Properties predicted by machine learning

When amorphous Si–Al–Sr–B–O (18.2 at.% Si, 12.6 at.% Al, 4.1 at.% Sr, 2.2 at.% B and 62.8 at.% O) is calculated with ML-r²SCAN with HSE06's shift (remark: a learned potential made the glass; this method failed a lab check), the predicted Tauc bandgap E_g is 6.6 eV.